Estimated by a model fitted to DFT

litharge-type SnO, C_O + V_O complex carrying total charge 0; surrogate r2SCAN; kinetic barrier to long-range diffusion: 1.93 eV
α-Al2O3, complex of Be on the Al site and Te in place of one O atom; ML-predicted HSE06 (remark: shallow levels aren't counted); ε(+3/+1) above the valence band maximum: 1.62 eV
baddeleyite (ZrO2), nearest-neighbour pair of interstitial N and the K interstitial; estimated HSE06; complex binding energy with E_F at the host's own trapped hole's level: -0.06 eV
beta-Si3N4, H interstitial beside In replacing a Si atom; estimated HSE06 (remark: shallow levels aren't counted); transition level above valence band (0/-2): 4 eV